| formula | symmetry | case | method | remark | result |
|---|---|---|---|---|---|
| amorphous Ta67As27Y6 oxide | - | - | ML-r²SCAN | a learned potential made the glass | formation energy -2.7 eV/atom |
| Cd₄Se₃S | Pmn2₁, no. 31 | - | ML-r²SCAN | - | bulk modulus 54 GPa |
| interface between IrSn₂ and AlN(101̄0) | - | - | ML-r²SCAN | - | interface energy 2.4 J/m² |
| Cu2ZnSiTe4 | I-42m | Cu on Zn's site | ML-HSE06 | further charges may be stable | transition level above valence band (0/-1) 0.0 eV |
| Ca₂Cu₂O₅ | Pna2₁, no. 33 | - | ML-r²SCAN | - | formation energy -1.8 eV/atom |
| amorphous Co53Fe38P9 | - | - | ML-r²SCAN | a learned potential made the glass; the modulus is about 15% above a fully relaxed glass's | Young's modulus 156 GPa |
| LiIrAl₂ | Fm3̄m, no. 225 | - | ML-r²SCAN | - | bulk modulus 152 GPa |
| ClF₅ | Pnma, no. 62 | - | ML-HSE06 | - | estimated band gap 5.5 eV |
| junction between In₀.₇₅Al₀.₁₈₇₅Ga₀.₀₆₂₅As and AlSb on In₀.₅Al₀.₅As₀.₃₇₅P₀.₆₂₅(001) | - | - | ML-HSE06+SOC | this method failed a lab check | electron barrier from the first layer into the second 0.5 eV |
| Ca2Nb4Bi2O15 | Amm2 | - | ML-r²SCAN | - | mean linear thermal expansion at 300 K 9 ppm/K |
| Li3GaF6 | P21/c | - | ML-r²SCAN | - | electronic permittivity 2.1 |
| LaCe₂GeN₅ (101) | I4/mcm, no. 140 | from the bulk band edges | ML-r²SCAN | - | ionization energy 4.4 eV |
| TlCd2AlS4 | I-4 | temperature: 300 | ML-r²SCAN | - | mean lattice thermal conductivity with one isotope of each element at 300 K by the Boltzmann equation in r2SCAN 0.7 W/(m K) |
| CdSb2I2 | R-3m | temperature: 300 | ML-r²SCAN+D4 | - | mean lattice thermal conductivity with one isotope of each element at 300 K by the Boltzmann equation in r2SCAN 1.9 W/(m K) |
| KRb₂Cl₂F | P1, no. 1 | - | ML-r²SCAN+rVV10 | - | bulk modulus 21 GPa |
| non-crystalline Sc–Al–O–N (27.6 at.% Sc, 16.9 at.% Al, 33.3 at.% O and 22.2 at.% N) | - | - | ML-r²SCAN | a learned potential made the glass | estimated gap with tail states 2.8 eV |
| CaCo₇F₁₆ | I422, no. 97 | - | ML-r²SCAN+U | - | mean electron effective mass 19 m_e |
| Zn2Cu2Sn4PtSe12 | P41 | - | ML-r²SCAN | - | plasma frequency 1.0 eV |
| A15 Nb₃Ir (100) | - | - | an ML model of the study of adsorption in HSE06+D4 (starting from r²SCAN's structures) | - | adsorption energy of CO by HSE06+D4 -2.9 eV |
| non-crystalline Ge–B–Zn–Ca–O (24.7 at.% Ge, 5.1 at.% B, 4.7 at.% Zn, 1.8 at.% Ca and 63.6 at.% O) | - | - | ML-r²SCAN+rVV10 | a learned potential made the glass | formation energy -1.9 eV/atom |
| C₈H₇N₃Mo₂ | P1̄, no. 2 | - | ML-r²SCAN+rVV10 | - | hole mass 5 m_e |
| Ag₄GaTe₅ | I4/m, no. 87 | - | ML-r²SCAN+rVV10 | - | plasma frequency 4.7 eV |
| C₄H₁₆I₄Ba₂O₂Gd (010) | P2₁/c, no. 14 | - | ML-r²SCAN+rVV10 | - | surface energy 0.2 J/m2 |
| non-crystalline Al–Ti–O (28.1 at.% Al, 9.9 at.% Ti and 62 at.% O) | - | - | ML-r²SCAN+rVV10 | a learned potential made the glass | density 3.4 g/cm³ |